A fitted model's guesses for possibly hypothetical materials (not first-principles results)

With ML-r2SCAN, we obtain for W7Tc2Mn (space group P4/mmm) a predicted bandgap of 0.00 eV.
With ML-r2SCAN with HSE06 band edges, we obtain for Pt7Cu in contact with AlN(000-1) (remark: this method failed a lab check) an n-type barrier height of 3.42 eV.
Calculations on I-42d ZnCN2(100) on R3m GeTe(11-20) with ML-r2SCAN+rVV10 with HSE06 band edges yield a band offset VBM(ZnCN2) − VBM(GeTe) of -2.25 eV.
Calculations on GaPOS3 (space group P1) with ML-r2SCAN yield a predicted bandgap of 3.32 eV.
Calculations on single-layer HfS2 supported on PtTe with ML-r2SCAN+rVV10 with HSE06 band edges (remark: this method failed a lab check) yield an n-type barrier height of 0.28 eV.
Calculations on glassy Hf0.62Mg0.17Zr0.15Si0.06O0.531N0.866 with ML-r2SCAN with HSE06's shift (remark: a learned potential made the glass; this method failed a lab check) yield a predicted optical band gap (Tauc) of 3.11 eV.
Calculations on an AlAs0.9375P0.0625/GaAs heterostructure, strained to Ge (001) with ML-HSE06 + spin-orbit coupling (remark: this method failed a lab check) yield a band offset VBM(AlAs0.9375P0.0625) − VBM(GaAs) of -0.62 eV.
With ML-r2SCAN and r2SCAN+rVV10, we obtain for TiGe2Pd2Se5S (space group P-1) a total (electronic + ionic) dielectric constant of 20.2.
Calculations on Ca0.8Nb0.2O1.11N0.12 on a Si substrate with ML-r2SCAN with hybrid band edges (remark: a learned potential made the glass; this method failed a lab check) yield a band offset CBM(Ca0.8Nb0.2O1.11N0.12) − CBM(Si) of 1.04 eV.
With ML-r2SCAN, we obtain for CaTa2O4 (space group Pmm2) (temperature: 300) a mean κ_lat at 300 K with no phonon–isotope scattering (r2SCAN phonon BTE) of 25.6 W m-1 K-1.
Calculations on Pt(001) on Mg-ended KMgF3(001) (cubic perovskite structure) with ML-r2SCAN+rVV10 (remark: this method failed a lab check) yield an ideal work of separation of 0.59 J m-2.
With an ML model of the study of adsorption in HSE06 (starting from r2SCAN's structures), we obtain for the (100) facet of yttrium tantalate (YTaO4) (space group C2/c) a ΔE_ads(OH) at the HSE06 level of 1.95 eV.
With ML-r2SCANh, we obtain for Rb2Zn5As4 (space group Cmcm) a high-frequency dielectric constant ε∞ of 10.1.
Calculations on Li15TlTa16O48 (space group P-1) with ML-r2SCANh yield a predicted bandgap of 3.54 eV.
With ML-r2SCAN, we obtain for the (20-1) surface of YAgZn11 (space group C2/m) a workfunction of 4.19 eV.
With ML-RPBE, we obtain for the (001) facet of Na6AlSn2Pd3Pt5 (space group Pmma) an adsorption energy of atomic hydrogen at the GGA-RPBE level of -0.38 eV.